ML-r2SCAN meta-GGA gives glassy silicon lanthanum aluminum oxide (La/(Si+La+Al) = 0.29, Al/(Si+La+Al) = 0.22) (remark: a learned potential made the glass) a static dielectric constant ε0 of 10.3.
ML-r2SCAN meta-GGA predicts that amorphous Hf71W18Al11 oxide (remark: a learned potential made the glass) has a static dielectric constant ε0 of 15.9.
ML-r2SCAN meta-GGA predicts that glassy hafnium tantalum boron lanthanum oxide (Ta/(Hf+Ta+B+La) = 0.14, B/(Hf+Ta+B+La) = 0.11, La/(Hf+Ta+B+La) = 0.06) (remark: a learned potential made the glass) has a static dielectric constant ε0 of 18.0.
ML-r2SCAN meta-GGA predicts that amorphous Y43Ti26As23Si8 oxide (remark: a learned potential made the glass) has a static dielectric constant ε0 of 16.2.